ML estimates for materials that may not exist (not simulated directly).

Q: What does ML-r²SCAN give for amorphous Zr50Te50 (remark: a learned potential made the glass)?
A: The static dielectric constant is 19.

Task: estimate the ML-r²SCAN result for a-SiO2–Al2O3 (66.7 mol% SiO2, 33.3 mol% Al2O3) (remark: a learned potential made the glass).
Answer: static dielectric constant 5.6

Q: What does ML-r²SCAN give for amorphous Ge39Si15Te46 (remark: a learned potential made the glass)?
A: The static dielectric constant is 21.

Q: What does ML-r²SCAN give for a-B2O3–PbO–MgO (29.9 mol% B2O3, 39 mol% PbO, 31.2 mol% MgO) (remark: a learned potential made the glass)?
A: The static dielectric constant is 12.

Q: What does ML-r²SCAN give for amorphous B39La30Si17Cu14 oxide (remark: a learned potential made the glass)?
A: The static dielectric constant is 12.

Q: What does ML-r²SCAN give for a-Al2O3–La2O3–SiO2 (41.9 mol% Al2O3, 29.1 mol% La2O3, 29.1 mol% SiO2) (remark: a learned potential made the glass)?
A: The static dielectric constant is 13.

Task: estimate the ML-r²SCAN result for a-La2O3–Ga2O3–SiO2–ZnO (37.4 mol% La2O3, 36.5 mol% Ga2O3, 17.4 mol% SiO2, 8.7 mol% ZnO) (remark: a learned potential made the glass).
Answer: static dielectric constant 17

Q: What does ML-r²SCAN give for a-SiO2–ZrO2–In2O3 (67.3 mol% SiO2, 30.6 mol% ZrO2, 2 mol% In2O3) (remark: a learned potential made the glass)?
A: The static dielectric constant is 7.3.

Q: What does ML-r²SCAN give for amorphous Ge52Ni48 oxide (remark: a learned potential made the glass)?
A: The static dielectric constant is 9.

Q: What does ML-r²SCAN give for a-Si0.68Al0.17P0.15O1.17N0.55 (remark: a learned potential made the glass)?
A: The static dielectric constant is 5.8.

Task: estimate the ML-r²SCAN result for amorphous In41Ge30Zn29 oxide (remark: a learned potential made the glass).
Answer: static dielectric constant 13

Q: What does ML-r²SCAN give for a-HfO2–Al2O3 (77.3 mol% HfO2, 22.7 mol% Al2O3) (remark: a learned potential made the glass)?
A: The static dielectric constant is 16.

Task: estimate the ML-r²SCAN result for a-AlO1.13N0.25 (remark: a learned potential made the glass).
Answer: static dielectric constant 9

Q: What does ML-r²SCAN give for a-HfO2–La2O3–Al2O3–Y2O3 (57.1 mol% HfO2, 21.4 mol% La2O3, 15 mol% Al2O3, 6.4 mol% Y2O3) (remark: a learned potential made the glass)?
A: The static dielectric constant is 19.

Task: estimate the ML-r²SCAN result for a-Al2O3–SiO2–TiO2 (33.3 mol% Al2O3, 56 mol% SiO2, 10.7 mol% TiO2) (remark: a learned potential made the glass).
Answer: static dielectric constant 6.6

Q: What does ML-r²SCAN give for a-Lu2O3–Nb2O5–SiO2 (51.8 mol% Lu2O3, 23.7 mol% Nb2O5, 24.6 mol% SiO2) (remark: a learned potential made the glass)?
A: The static dielectric constant is 15.